{"compound": "triclinic AgFe(SO4)F", "space_group": "P-1", "method": "ML-HSE06", "electronic permittivity": 2.8}
{"compound": "orthorhombic CsYHgTe3", "space_group": "Cmcm", "method": "ML-HSE06", "electronic permittivity": 6.6}
{"compound": "Sr9Ge3Te10S5", "space_group": "P1", "method": "ML-HSE06", "electronic permittivity": 6.3}
{"compound": "Ca3Mg2ZnTe6", "space_group": "Imm2", "method": "ML-r2SCAN", "electronic permittivity by r2SCAN": 6.6}
{"compound": "monoclinic GaBO3", "space_group": "C2/c", "method": "ML-HSE06, on the structure from r²SCAN", "electronic permittivity": 3.3}
{"compound": "hexagonal Li2CaO2", "space_group": "P6_3/mmc", "method": "ML-r2SCAN", "electronic permittivity by r2SCAN": 3.1}
{"compound": "monoclinic Li3Sr(CO3)(PO4)", "space_group": "P2_1", "method": "ML-HSE06", "electronic permittivity": 2.5}
{"compound": "monoclinic Ba2InPaO6", "space_group": "P2_1/c", "method": "ML-r2SCAN", "electronic permittivity": 4.2}
{"compound": "triclinic Ag2Co3Ga2S2Cl6", "space_group": "P-1", "method": "ML-HSEsol", "electronic permittivity": 4.2}
{"compound": "monoclinic ordered Sr0.6Ca0.4Nb2O6", "space_group": "Pc", "method": "ML-r2SCAN", "electronic permittivity by r2SCAN": 5.0}
{"compound": "SrCe2Al2CoSe8", "space_group": "R3", "method": "ML-r2SCAN", "electronic permittivity": 7.0}
{"compound": "tetragonal CaGd2Al2O7", "space_group": "I4/mmm", "method": "ML-HSE06", "electronic permittivity": 3.8}
{"compound": "SrZr4(PO4)6", "space_group": "R-3", "method": "ML-r2SCAN", "electronic permittivity": 2.9}
{"compound": "monoclinic BaMnV2O8", "space_group": "C2/m", "method": "ML-HSE06", "electronic permittivity": 4.1}
{"compound": "rhombohedral Sn12WSe3O24", "space_group": "R3m", "method": "ML-r²SCANh", "electronic permittivity": 4.1}
{"compound": "tetragonal Ba2O(O2)", "space_group": "P4/nmm", "method": "ML-r2SCAN", "electronic permittivity by r2SCAN": 3.8}
{"compound": "Nb2O5", "space_group": "Cmcm", "method": "ML-HSE06", "electronic permittivity": 4.1}
{"compound": "RbF", "space_group": "Fm-3m", "method": "ML-r2SCAN", "electronic permittivity": 2.0}
{"compound": "rhombohedral CoAlO3", "space_group": "R-3", "method": "ML-HSE06", "electronic permittivity": 4.7}
{"compound": "tetragonal MgCo8Te2Se2O20", "space_group": "I4mm", "method": "ML-HSE06", "electronic permittivity": 4.0}
{"compound": "monoclinic LiGaW2O8", "space_group": "P2/c", "method": "ML-r2SCAN", "electronic permittivity by r2SCAN": 4.5}
{"compound": "Al4Zn2O9", "space_group": "P-3c1", "method": "ML-HSE06", "electronic permittivity": 4.2}
{"compound": "monoclinic CaP2S6", "space_group": "P2/m", "method": "ML-HSE06", "electronic permittivity": 4.4}
{"compound": "triclinic Rb2W2O7", "space_group": "P-1", "method": "ML-r2SCAN", "electronic permittivity by r2SCAN": 3.0}
{"compound": "tetragonal ordered Sn0.5Ge0.5PbS2", "space_group": "I4_122", "method": "ML-HSE06", "electronic permittivity": 14}
{"compound": "orthorhombic HfTi2Zn6O12", "space_group": "F222", "method": "ML-PBEsol+U", "electronic permittivity": 5.1}
{"compound": "Mn4MoW3Se8O32", "space_group": "R-3", "method": "ML-r²SCAN+U and HSE06", "electronic permittivity": 3.9}
{"compound": "trigonal SrRe2O8", "space_group": "P-3m1", "method": "ML-HSE06", "electronic permittivity": 2.7}
{"compound": "monoclinic Ba2SnF8", "space_group": "C2/m", "method": "ML-HSE06", "electronic permittivity": 2.1}
{"compound": "monoclinic C2H11N9O8", "space_group": "Cc", "method": "ML-r2SCAN", "electronic permittivity": 2.6}
{"compound": "trigonal Ca3Cu2Zn2As4", "space_group": "P-3m1", "method": "ML-r²SCANh", "electronic permittivity": 10}
{"compound": "LiScNpS4", "space_group": "Imma", "method": "ML-r2SCAN", "electronic permittivity by r2SCAN": 5.9}